Estimates from a network trained on simulations for known or invented materials (not simulated directly):

When USb2O6 [C2/m] is calculated with ML-DFT-HSE06, the ion-clamped dielectric constant is 4.81. When RuV2Zr3Si2B [Amm2] is calculated with ML-DFT-r2SCAN, the estimated energy band gap is 0.00 eV. We ran ML-r2SCAN+rVV10 with HSE06 band edges on cobalt aluminide (110)/zabuyelite-structured lithium carbonate (001) and found that its Schottky barrier to the conduction band is 4.05 eV. When Si4Os6O19 [I23] is calculated with ML-DFT-r2SCAN, the bulk modulus is 147 GPa. We ran ML-DFT-r2SCAN on RhNiW2(1 1 0) surface [Pmm2] and found that its electron work function is 4.66 eV. We ran ML-r2SCAN+rVV10 on Ce2Cs2GeSe6 [C2/m] and found that its hole effective mass is 6.3 mₑ. We ran ML-r2SCAN+rVV10 on Sr2KBr5 [I4/mcm] and found that its hole effective mass is 2.42 mₑ. When MgRu3Nb2(0001) surface [P-3m1] is calculated with ML-DFT-r2SCAN, the electron work function is 3.97 eV. We ran ML-DFT-HSE06 on Sr2SiSe4(1 1 0) surface [P21/c] (from the bulk band edges) and found that its IP is 5.31 eV. We ran ML-r2SCAN with HSE06 band edges on the AlGaN2(000-1)/tungsten interface (remark: this method failed a lab check) and found that its Schottky barrier to the conduction band is 1.82 eV. When the neutral Mg vacancy (V_Mg) in MgY4N3 [P63/mmc] (magnesium chemical potential at its upper limit) is calculated with ML-r2SCAN+rVV10, the formation energy is 1.40 eV. When Ba16Te15Pb4O7 [R3m] is calculated with ML-DFT-HSE06, the estimated energy band gap is 1.01 eV. We ran ML-r2SCAN+rVV10 on Cu4Sn3Sb6Se3 [R-3] and found that its estimated energy band gap is 0.00 eV. When a CoPt(001) [P4/mmm] contact on yttrium fluoride (010) [Pnma] is calculated with ML-r2SCAN+rVV10 with HSE06 band edges (remark: this method failed a lab check), the Schottky barrier to the conduction band is 3.59 eV. We ran ML-r2SCAN+rVV10 on amorphous Al52Se33P15 oxide (remark: a learned potential made the glass) and found that its Young modulus is 70 GPa. We ran ML-DFT-r2SCAN on the (0001) surface of GaSCl [P-3m1] and found that its IP is 7.76 eV. When an AlAs0.75P0.25/Al0.875Ga0.125As heterostructure, pseudomorphic on Al0.75Ga0.25As(110) is calculated with ML-HSE06 + SOC (remark: this method failed a lab check), the CBO (Al0.875Ga0.125As relative to AlAs0.75P0.25) is 0.14 eV. We ran ML-r2SCAN+rVV10 on TlAg2Rb3Sb2 [I4/mmm] and found that its estimated energy band gap is 0.82 eV. We ran ML-DFT-r2SCAN on Na3In2PuS6 [C2/m] and found that its estimated energy band gap is 0.79 eV. When HgSc2S4 [I-4m2] is calculated with ML-DFT-HSE06, the estimated energy band gap is 1.48 eV. We ran ML-DFT-r2SCAN on Ga2SiNi4Ge [R-3m] and found that its electron-phonon resistivity at 300 K is 15.9 μΩ-cm. When Zn2TiSi2(0 0 1) surface [I4/mmm] is calculated with ML-DFT-r2SCAN, the E_surf is 0.78 J m-2. We ran ML-DFT-r2SCAN on a dilute solid solution of tantalum in calcium (Ca) [P63/mmc] and found that its impurity solution energy relative to its pure element is 1.80 eV. We ran ML-r2SCAN+rVV10 on NiSc4Na2Te8 [C2] and found that its shear modulus is 21.8 GPa. We ran ML-r2SCAN+rVV10 with HSE06 band edges on a ScPt3(111) [Pm-3m] contact on tungsten disulfide (0001) [P63/mmc] (remark: this method failed a lab check) and found that its Schottky barrier to the conduction band is 0.57 eV. We ran ML-DFT-HSE06 on NaGeAsTe [Pca21] and found that its estimated energy band gap is 1.51 eV. We ran ML-r2SCAN with HSE06's shift on amorphous Al57Y25Si18 oxynitride with 5% N (remark: a learned potential made the glass; this method failed a lab check) and found that its estimated Tauc band gap is 5.60 eV. When the neutral Y vacancy (V_Y) in CuY4S3 [Cmmm] (yttrium chemical potential at its upper limit) is calculated with ML-DFT-r2SCAN, the formation energy is 2.43 eV. We ran an ML model of a dielectric-dependent hybrid + SOC on a β-Al1.25In0.25Ga0.5O3/β-Al1.25In0.5Ga0.25O3 heterostructure, pseudomorphic on β-Al1.25Ga0.75O3(−201) (remark: this method failed a lab check) and found that its VBO (β-Al1.25In0.25Ga0.5O3 relative to β-Al1.25In0.5Ga0.25O3) is -0.26 eV. We ran ML-DFT-r2SCAN on calcium scandate (CaSc2O4) [Fd-3m] and found that its mean linear CTE at 300 K is 7.1 ppm/K. When the AlGaN2(0001)/YCu2 interface is calculated with ML-r2SCAN with HSE06 band edges (remark: this method failed a lab check), the Schottky barrier to the conduction band is 1.36 eV. When gold(100) [Fm-3m] on a copper aluminum disulfide (110) [I-42d] substrate is calculated with ML-r2SCAN+rVV10 (remark: this method failed a lab check), the ideal work of separation is 1.01 J m-2.